Estimated by a model fitted to DFT

Compound  Method  Remark  Result
Ta₃N₅ (001) covered by CoPt (100)  ML-estimated r2SCAN+rVV10  this method failed a lab check: work of separation  work of separation (WoS) 3.3 J/m²
Ru (0001) on MnP-type NiSi (111)  ML-estimated r2SCAN+rVV10  this method has passed no lab check, and failed one on pairs that react  interfacial cleavage energy 4.7 J/m²
Cmcm Hf3AlN(001) on P63/mmc WS2(0001)  ML-estimated r2SCAN+rVV10  this method failed a lab check: work of separation  work of separation (WoS) 1.3 J/m²
Ce (111) on MnP-type NiSi (210)  ML-estimated r2SCAN+rVV10  this method has passed no lab check, and failed one on pairs that react  interfacial cleavage energy 3.3 J/m²
AgMg (110) on ruthenium diboride-type OsB₂ (210)  ML-estimated r2SCAN+rVV10  this method has passed no lab check, and failed one on pairs that react  interfacial cleavage energy 2.4 J/m²
NaTmS₂ (101̄4) covered by CrB₄ (101)  ML-estimated r2SCAN+rVV10  this method failed a lab check: work of separation  work of separation (WoS) 1.3 J/m²
Fm-3m KI(110) on Fd-3m Lu2Sn2O7(110)  ML-estimated r2SCAN+rVV10  -  work of separation (WoS) 0.5 J/m²
NbSe₂ (0001) covered by YB₂ (101̄1)  ML-estimated r2SCAN+rVV10  -  work of separation (WoS) 1.8 J/m²